ML-r2SCAN predicts that Sn2PtSi (space group P21/m, no. 11) has a reflectance (650 nm) of 59.0 %.

ML-r2SCAN predicts that Mg4Pd2Ni5 (space group P2/m, no. 10) has a reflectance (650 nm) of 63.1 %.